Estimated by a model fitted to DFT

Within ML-estimated r2SCAN+rVV10, a TiSi2(010) [Fddd]/Mg2PN3(100) stack (remark: this method failed a lab check: work of separation) is found to have an ideal work of separation of 1.17 J m-2. Within ML-estimated r2SCAN+rVV10, R-3m Ti8C5(0001) on Pnma Nb2C(011) is found to have an ideal work of separation of 4.25 J m-2. a LuS(100)/LiPb(10-11) stack was studied in ML-estimated r2SCAN+rVV10, where its ideal work of separation equals 0.99 J m-2. a Ta2B(101)/Y2C(0001) stack was studied in ML-estimated r2SCAN+rVV10, where its ideal work of separation equals 2.68 J m-2. Within ML-estimated r2SCAN+rVV10, a monoclinic MoO2(100)/Fe(110) stack is found to have an ideal work of separation of 2.68 J m-2. Within ML-estimated r2SCAN+rVV10, a HfRu(110)/ThTe(100) stack is found to have an ideal work of separation of 3.42 J m-2. a FePt(100)/BaSiN2(010) stack was studied in ML-estimated r2SCAN+rVV10 (remark: this method failed a lab check: work of separation), where its ideal work of separation equals 0.75 J m-2. a V3B2(110)/Nb(110) stack was studied in ML-estimated r2SCAN+rVV10, where its ideal work of separation equals 5.76 J m-2. a MgB2(10-10)/HfSiO4(110) stack was studied in ML-estimated r2SCAN+rVV10 (remark: this method failed a lab check: work of separation), where its ideal work of separation equals 1.75 J m-2. P-3m1 Ag2F(10-10) on I4/mcm Ir3Si(001) was studied in ML-estimated r2SCAN+rVV10, where its ideal work of separation equals 2.07 J m-2. a V2B3(010)/ZrH2(101) stack was studied in ML-estimated r2SCAN+rVV10, where its ideal work of separation equals 3.57 J m-2. Within ML-estimated r2SCAN+rVV10, a LaH2(111)/ZrSi2(001) stack is found to have an ideal work of separation of 1.91 J m-2. Within ML-estimated r2SCAN+rVV10, Fm-3m CoSi2(111) on Pm-3m HoMg(110) is found to have an ideal work of separation of 3.08 J m-2. Within ML-estimated r2SCAN+rVV10, a Rh2P(110)/Ni3P(110) stack is found to have an ideal work of separation of 2.71 J m-2. a Zr5Si3(10-10)/ThO2(110) stack was studied in ML-estimated r2SCAN+rVV10 (remark: this method failed a lab check: work of separation), where its ideal work of separation equals 1.89 J m-2. Within ML-estimated r2SCAN+rVV10, an Al(111)/Pd2Si(0001) stack is found to have an ideal work of separation of 2.76 J m-2. a ZrW2(110)/NdAlO3(11-20) stack was studied in ML-estimated r2SCAN+rVV10 (remark: this method failed a lab check: work of separation), where its ideal work of separation equals 2.62 J m-2. Within ML-estimated r2SCAN+rVV10, Fd-3m YPt2(110) on Pnma CaTiO3(100) (remark: this method failed a lab check: work of separation) is found to have an ideal work of separation of 1.89 J m-2. the Os(0001)–tugarinovite-type MoO2(−101) interface was studied in ML-estimated r2SCAN+rVV10 (remark: this method has passed no lab check, and failed one on pairs that react), where its ideal work of separation equals 1.58 J m-2. a Zr(0001)/Na(110) stack was studied in ML-estimated r2SCAN+rVV10, where its ideal work of separation equals 1.3 J m-2. Within ML-estimated r2SCAN+rVV10, a PaAs(100)/Zr5Si3(10-10) stack is found to have an ideal work of separation of 2.83 J m-2. Y(0001) on W2C(111) (ζ-Fe2N structure) was studied in ML-estimated r2SCAN+rVV10 (remark: this method has passed no lab check, and failed one on pairs that react), where its ideal work of separation equals 3.42 J m-2. Within ML-estimated r2SCAN+rVV10, a Lu2O3(100)/OsAl2(001) stack is found to have an ideal work of separation of 1.51 J m-2. a GaAs(111)B/Ge2As2Te5(0001) stack was studied in ML-estimated r2SCAN+rVV10, where its ideal work of separation equals 0.58 J m-2.